About these data: all values are estimated by a machine-learned model of the named method and are neither calculated nor measured. Some random noise has been added.

Method: surrogate r2SCAN; property: segregation energy (negative when the best interface site is more stable than a site inside the semiconductor); structure: the NbIr3/Ge(001) heterointerface hosting a single Be atom replacing Ge (remark: an idealized interface); value: about -1.2 eV.
The surrogate r2SCAN prediction for the relaxed work of separation (cost per unit area of detaching the film, with the impurity on the more favourable face) of an interface holding 4.1e14 Cl atoms per square centimetre between NiAl(110) and olivine-type BeAl2O4(100) (remark: not checked against measurements) is 0.40 J/m².
With the surrogate HSE06 functional, the defect-defect binding energy for a substitutional Br atom and B at an interstitial site on neighbouring sites in C (Fd-3m) (remark: all defects neutral) works out to 3.10 eV.
Property: neutral-pair binding energy (positive when the pair is more stable than its separate neutral parts); system: the product of the Mn_i defect falling into the N monovacancy in Si3N4; surrogate HSE06 value: about 3.6 eV.
Evaluating the relaxed separation work for Au(001)/IrSi(011) (MnP structure) with 0.86 ML of S between film and substrate (remark: this method has passed no lab check, and failed one on pairs that react) with surrogate r2SCAN+rVV10 gives about 1.0 J/m2.
System: the Ga_Si substitutional defect at the interface of SiGe(110) with an overlayer of AuCu (remark: an idealized interface); functional: surrogate r2SCAN; interface segregation energy: -0.4 eV.
What does surrogate HSE06 give for the pair binding strength (energy by which the neutral pair lies below its separate neutral constituents) of a single Cl atom replacing O with the V_La defect as its nearest neighbour in rhombohedral LaAlO3? 5.0 eV.
For the 1NN complex of an added Zn atom on top of the layer with As on the Te sublattice in monolayer MoTe2, the pair dissociation energy (energy needed to split the neutral pair into isolated neutral defects) at the surrogate HSE06 level of theory is about 1.9 eV.
For In(101) on TiSi(210) (FeB structure) with 2.7e14 Mn atoms per square centimetre where the two meet (remark: not checked against measurements), the work of separation after relaxation expected from surrogate r2SCAN is about 1.6 J/m².
Next is the HfRh3 (relaxed from COD 1537856)/Si(110) heterointerface hosting N substituting for Si (remark: an idealized interface), where surrogate r2SCAN puts the interface segregation energy (referenced to the dopant inside the semiconductor, negative if the best interface site attracts it) at -3.2 eV.
The surrogate HSE06 binding energy (cost of moving the two defects far apart, all species neutral) for a pair of adjacent defects in Ge comprising a single Be atom replacing Ge and an interstitial Na atom is 1.2 eV.
Here the interstitial binding energy (relative to the existing neutral cluster and a distant neutral interstitial, positive if bound) for the Al3V complex in Ge after capturing one Hf atom in an interstitial position is given by surrogate HSE06 as 2.0 eV.
In surrogate r2SCAN, the segregation energy (dopant energy at the best interface site minus that inside the semiconductor) associated with an extra Fe atom between lattice sites at the interface between BaGe6 and Si(001) (remark: an idealized interface) is about -2.2 eV.
Here the trapping energy (energy released when the neutral cluster binds one more neutral interstitial) for an extra Na atom between lattice sites attached to a vacancy with one Al on neighbouring lattice sites in germanium is given by surrogate HSE06 as 1.65 eV.
